Estimates from a network trained on simulations for real and hypothetical materials (not simulated directly).

an ML model of the study of adsorption in HSE06 (starting from r2SCAN's structures) predicts that the HgIn$_4$S$_6$ (31$\bar{1}$) surface (space group C2/m) has an E$_{ads}$(F) from HSE06 of 0.51 eV.
ML-r2SCAN gives ScZrFeAl$_3$ (space group R3m) an unscreened plasma frequency of 2.65 eV.